Formula	Symmetry	System	Method	Remark	Result
Al0.5Ga0.5As0.625P0.375/ZnS0.125Se0.5Te0.375 heterostructure grown on AlAs0.875Sb0.125(001)	-	-	ML-HSE06+SOC	this method failed a lab check	conduction band offset E_c(ZnS0.125Se0.5Te0.375) − E_c(Al0.5Ga0.5As0.625P0.375) 0.04 eV
β-In0.5Al0.5GaO3/β-AlGa0.5In0.5O3 heterostructure grown on β-AlIn0.5Ga0.5O3(010)	-	-	an ML model of a dielectric-dependent hybrid+SOC	this method failed a lab check	conduction band offset E_c(β-AlIn0.5Ga0.5O3) − E_c(β-Al0.5In0.5GaO3) 0.14 eV
Nd2V3Si4 (neodymium vanadium silicide)	#14	-	ML-r2SCAN	-	formation energy -0.62 eV atom⁻¹
intermetallic Mo3Ga8	#12	-	ML-r2SCAN	-	incompressibility 151 GPa
LiSmMo2O8	P2/c	-	ML-HSE06	-	high-frequency dielectric constant 3.88
Ca2Ni12As7 (calcium nickel arsenide)	#174	(10-10) surface	an ML model of the study of adsorption in HSE06+D4 (starting from r2SCAN's structures)	-	energy of adsorption of CO from the D4-corrected HSE06 hybrid functional -1.85 eV
GaLa4P5 (gallium lanthanum phosphide)	#44	calculated at 300 K	ML-r2SCAN	-	lattice thermal conductivity κ_pure of isotopically pure material 5.1 W/(m·K)
Mg2NbN3	C2/m	-	ML-r2SCAN	-	formation energy -1.24 eV atom⁻¹